HgNbSe3 in Cmcm, (001) surface by ML-r2SCAN+rVV10 => E_surf 0.4 J/m²
Ca2(SO4)(OH)2 in C2/c by ML-r²SCAN => hole effective mass 6 m_e
silicon-phosphorus-selenium glass (6 at.% Si, 26 at.% P and 68 at.% Se) by ML-r2SCAN with HSE06's shift (remark: a learned potential made the glass; this method failed a lab check) => estimated optical band gap (Tauc) 1.8 eV
Ra3Sc2O6 in Pnma, Sc on Ra's site by ML-HSE06 (remark: further charges may be stable) => trap level Et − Ev (+/0) 3.7 eV
Hf5Ti2N8 in Cmmm by ML-r²SCAN => bulk modulus 255 GPa
interface between Nb3Os and AlN(10-10) by ML-r2SCAN with HSE06 band edges (remark: this method failed a lab check) => n-type Schottky barrier height 2.6 eV
LaZr3N4 in R-3m, neutral V(N), under nitrogen-rich conditions by ML-r²SCAN => formation energy 3.6 eV
ordered Ba1.5Sr1.5Gd2Si3 in F-43m by ML-r²SCAN => formation energy per atom -0.5 eV/atom
HfCu2Ga2 in P4/nmm by ML-r²SCAN => bulk modulus 135 GPa
tetragonal NbPd3(112) on cubic ZnSe(110) by ML-r2SCAN+rVV10 (remark: this method failed a lab check) => work of separation 1.7 J/m²
Ba2SrGa2Sn in I4mm, (100) surface by ML-r2SCAN+rVV10 => E_surf 0.7 J/m²
SiTeS in P21/c by ML-r2SCAN+D4 => isotopically pure average lattice thermal conductivity at room temperature (r2SCAN, BTE) 1.9 W/(m·K)
interface between RuAl and AlN(0001) by ML-r²SCAN => interface energy per unit area 2.5 J/m²
amorphous Zn85In8Ga7 oxide by ML-r2SCAN+rVV10 (remark: a learned potential made the glass) => Young's modulus of elasticity 92 GPa
a-Ga0.7Zr0.3O1.65 in contact with 4H-SiC by ML-r2SCAN with hybrid band edges (remark: a learned potential made the glass; this method failed a lab check) => CBO (Ga0.7Zr0.3O1.65 relative to 4H-SiC) -0.3 eV
Li(110) on NaTaO3(001) (orthorhombic perovskite structure) by ML-r2SCAN+rVV10 (remark: this method failed a lab check) => work of separation 1.5 J/m²
Pb4Ge3TiO12 in R3m by ML-HSE06 => low-frequency dielectric constant 58
germanium-antimony-tellurium-selenium glass (27 at.% Ge, 5 at.% Sb, 36 at.% Te and 32 at.% Se) by ML-r2SCAN+rVV10 (remark: a learned potential made the glass) => Young's modulus of elasticity 19 GPa
Sb2RhSn in Fm-3m by ML-r²SCAN (remark: without LO-TO splitting) => highest-frequency Γ mode without LO–TO splitting 170 cm⁻¹
interface between Ni4B3 and GaN(0001) by ML-r²SCAN => interface energy per unit area 1.8 J/m²
crystalline CdTa/a-HfO2 stack by ML-r²SCAN (remark: a learned potential made the glass) => unrelaxed work of separation 2.2 J/m²
(30-1) Cs8Cd9Te15 surface in Cm by ML-r2SCAN+rVV10 => E_surf 0.3 J/m²
Cu2ScGaO4 in P-3m1, H(i) by ML-HSE06 (remark: further charges may be stable) => trap level Et − Ev (0/−) 2.1 eV
W(110) on VSi-ended V3Si(001) (A15 structure) by ML-r2SCAN+rVV10 (remark: this method failed a lab check) => work of separation 5.2 J/m²